Neural-network predictions for possibly hypothetical materials (not calculations):

Within ML-DFT-r2SCAN, Ti12Pt8Pd5 (I4/mmm) is found to have a formation energy of -0.8 eV per atom.
Within ML-DFT-r2SCAN, O$_7$S$_8$Sb$_{14}$Te$_7$Zr$_{19}$ (Cmmm) is found to have a formation energy of -1.6 eV per atom.
Within ML-DFT-r2SCAN, CoPdCu (P4/nmm) is found to have a formation energy of 0.0 eV per atom.
NaSr4Si4Pt6 (R-3m) was studied in ML-DFT-r2SCAN, where its formation energy equals -0.9 eV per atom.
Within ML-DFT-r2SCAN, Co$_7$Mn$_7$Sc$_7$Ti (Imma) is found to have a formation energy of -0.2 eV per atom.
Within ML-DFT-r2SCAN, ScCo2P10 (Cmcm) is found to have a formation energy of -0.5 eV per atom.
Within ML-r2SCAN+D4, BiTe$_3$Tm (R3m) is found to have a formation energy of -0.9 eV per atom.
Within ML-r2SCAN+rVV10, C$_{10}$H$_{10}$Cl$_2$Sc$_2$Nb$_2$O$_6$ (P2$_1$/c) is found to have a formation energy of -1.0 eV per atom.